Within ML-r2SCAN+rVV10, melt-quenched amorphous HfO2–Ta2O5–Lu2O3 (82.4 mol% HfO2, 15.9 mol% Ta2O5, 1.8 mol% Lu2O3) (remark: a learned potential made the glass) is found to have an average coordination number of the cations of 6.30.
Within ML-r2SCAN+rVV10, melt-quenched amorphous Ta2O5–ZrO2–GeO2–TiO2 (38.9 mol% Ta2O5, 26.4 mol% ZrO2, 26.4 mol% GeO2, 8.3 mol% TiO2) (remark: a learned potential made the glass) is found to have an average coordination number of the cations of 5.52.